{"compound": "Ba3Ta2O2(VO4)4", "space_group": "P-1", "method": "ML-HSE06", "electronic polarizability [Å³ per formula unit]": 48}